Surrogate-model predictions

| Formula | Method | Remark | Work of separation [J/m²] |
|---|---|---|---|
| RuAl (110) deposited on B-terminated NbB₂ (0001) | ML-r²SCAN+rVV10 | this method has passed no lab check, and failed one on pairs that react | 4.31 |
| I4/mcm Ba₃SiO₅ (001) covered by I4/mmm Mn₂Au (001) | ML-r²SCAN+rVV10 | this method failed a lab check: work of separation | 0.93 |
| R3̄m RbTbSe₂ (0001) covered by Pnma PtSi (101) | ML-r²SCAN+rVV10 | this method failed a lab check: work of separation | 0.49 |
| Fm-3m TaC(100) on P-3m1 SiTe2(0001) | ML-r²SCAN+rVV10 | - | 1.12 |
| Im3̄m Mo (100) covered by Fm3̄m CoSi₂ (110) | ML-r²SCAN+rVV10 | - | 4.57 |
| C2/m In2Si2O7(010) on Fm-3m KBr(110) | ML-r²SCAN+rVV10 | - | 1.12 |
| P4̄m2 AlGaAs₂ (112) [zincblende (110)] covered by P6₃/mcm Sc₅Ge₃ (101̄0) | ML-r²SCAN+rVV10 | this method failed a lab check: work of separation | 2.18 |
| Fm-3m ErAs(100) on P63/mmc AuSn(10-11) | ML-r²SCAN+rVV10 | - | 1.3 |